Estimated by a model fitted to DFT

* tetragonal ZrH2(101) grown on orthorhombic SrGd2O4(001): ML-r²SCAN+rVV10 (remark: this method failed a lab check: work of separation) work of separation 1.23 J/m²
* P63/mmc TaS2(0001) on Fm-3m Co2FeSi(100): ML-r²SCAN+rVV10 work of separation 1.96 J/m²
* Pbcn FeAl3Si2(001) on P-3m1 TiSe2(0001): ML-r²SCAN+rVV10 work of separation 1.26 J/m²
* orthorhombic Pd3S(001) grown on cubic BeSe(110): ML-r²SCAN+rVV10 (remark: this method failed a lab check: work of separation) work of separation 0.99 J/m²